monoclinic Mn4ZnIn6Ga7 (space group C2/m) by ML-r2SCAN -> plasma frequency 3.3 eV
Al0.9375Ga0.0625Sb/Al0.6875Ga0.3125Sb heterostructure, pseudomorphic on InP(001) by ML-HSE06 with spin–orbit coupling (remark: this method failed a lab check) -> CBO (second layer relative to the first layer) 0.0 eV
rhombohedral MoAlO2 (space group R-3m) by ML-r2SCAN, quasi-harmonic to first order -> mean linear thermal expansion coefficient at room temperature from r2SCAN 6 ×10⁻⁶ K⁻¹
cubic Al (space group Im-3m), dilute-limit Ba incorporation by ML-r2SCAN -> dissolution energy from the elemental solute 3.1 eV
cubic ZnRh2O4 (space group Fd-3m), Al dopant on a Zn site by ML-HSE06 (remark: further charges may be stable) -> transition level ε(0/+) measured from the VBM 2.7 eV
triclinic Mg6Sn7O20 (space group P-1), Mg/Sn site exchange, charge: 0 by ML-r2SCAN -> antisite pair formation energy (nearby sites) 0.4 eV
Au3Tc on amorphous ZrO2 by ML-r2SCAN (remark: a learned potential made the glass) -> ideal work of separation with unrelaxed surfaces 0.8 J/m²
hexagonal KBe4SbO7 (space group P63mc) by ML-r2SCAN -> effective mass of holes 2.9 mₑ
non-crystalline (Hf0.67Zr0.16Si0.1Ti0.07)O2 by ML-r2SCAN+rVV10 (remark: a learned potential made the glass) -> mass density (ρ) 7.8 g/cc
orthorhombic Zr3Rh4In (space group Pmma) by ML-r2SCAN -> formation enthalpy -0.8 eV per atom
orthorhombic Na2Al9Ga2AgSb12 (space group Fddd) by ML-r2SCAN+rVV10 -> shear modulus 24 GPa
β-Al0.5Ga1.5O3/β-Al0.5In0.25Ga1.25O3 on β-Al1.25Ga0.75O3(001) by an ML model of a dielectric-dependent hybrid with spin–orbit coupling (remark: this method failed a lab check) -> CBO (second layer relative to the first layer) -0.3 eV